Rough figures, taken from calculations and perturbed at random

alpha-quartz GeO2 (space group P3121), vacancy on the Ge sublattice immediately neighbouring the H_i defect
functional: approximate HSE06
remark: v_Ge–H_i(-3) may not be converged; v_Ge–H_i can rearrange into a lower defect; v_Ge(-4) may not be converged; v_Ge can rearrange into a lower defect; the host may rearrange around H_i(-1)
Fermi-level-dependent binding energy at the conduction band's bottom: 2.98 eV

4H-SiC (space group P63mc), single B atom replacing C as a nearest neighbour of the S-on-C substitution
functional: approximate HSE06
binding energy (positive if they attract) (B_C(-1) + S_C(+1) → B_C–S_C(0)): 0.32 eV

w-AlN, O atom occupying a N site beside substitutional Ge on the Al sublattice
functional: approximate HSE06
pair binding energy at total charge 0: 2.12 eV

α-Al2O3, yttrium replacing an aluminum atom next to zinc at an aluminum site
functional: approximate HSE06
E_B (neutral): 0.03 eV

monoclinic HfO2, Sc_Hf-Ti_Hf pair
functional: approximate HSE06
energy gain upon Sc_Hf(-1) + Ti_Hf(-1) → Sc_Hf–Ti_Hf(-2): 0 eV

α-quartz SiO2, As on Si's site next to interstitial F
functional: approximate HSE06
remark: F_i can rearrange into a lower defect
complex binding energy, As_Si(+1) + F_i(-1) → As_Si–F_i(0): 1.72 eV

germanium, complex of substitutional bismuth on the germanium sublattice and substitutional indium on the germanium sublattice
functional: approximate HSE06
equilibrium binding energy at mid-gap: 0.43 eV

wurtzite GaN, first-neighbour pair formed by Si at a site normally held by Ga and one O atom in place of a host N atom
functional: approximate HSE06
neutral complex dissociation energy: -1.04 eV

monoclinic ZrO2, complex of Ge substituting for Zr and Sr replacing a Zr atom
functional: approximate HSE06
remark: the host may rearrange around Ge_Zr–Sr_Zr(+1); a lower state of Ge_Zr–Sr_Zr(+1) may be missing; the host may rearrange around Sr_Zr(0)
binding energy (positive if they attract) (Ge_Zr(+1) + Sr_Zr(0) → Ge_Zr–Sr_Zr(+1)): 1.08 eV

β-Ga2O3, N on O's site next to a vacancy of Ga
functional: approximate HSE06
remark: N_O–v_Ga can rearrange into a lower defect; v_Ga(+1) can rearrange into a lower defect; the host may rearrange around v_Ga(+1); v_Ga can rearrange into a lower defect
binding energy (positive if they attract) (N_O(+2) + v_Ga(+1) → N_O–v_Ga(+3)): 6.38 eV

Hf0.5Zr0.5O2 in hafnia's polar orthorhombic form, with Hf and Zr in alternate (001) planes, V_O defect directly beside Mg at a site normally held by Hf
functional: approximate HSE06
binding energy of the complex formed via Mg_Hf(-2) + v_O(+1) → Mg_Hf–v_O(-1): 1.33 eV

cuprite Cu2O, N_O-H_i pair
functional: approximate HSE06
remark: the host may rearrange around H_i(-1)
binding energy when E_F lies at the conduction band's bottom: 0.04 eV

cubic In2O3, C on O's site next to F on O's site
functional: approximate HSE06
remark: C_O–F_O(+7) may not be converged; C_O(+6) may not be converged
binding energy associated with C_O(+6) + F_O(+1) → C_O–F_O(+7): -1.65 eV

InGaZnO4 (space group P2/m), Al-on-Zn substitution in the first coordination shell of one Al atom in place of a host Ga atom, an ordered alloy
functional: approximate HSE06
charge-conserving binding energy for Al_Ga(0) + Al_Zn(+1) → Al_Ga–Al_Zn(+1): -0.1 eV

diamond cubic Si (space group Fd-3m), nearest-neighbour pair of S on the Si sublattice and the N_i defect
functional: approximate HSE06
energy gain upon S_Si(+1) + N_i(0) → S_Si–N_i(+1): 2.14 eV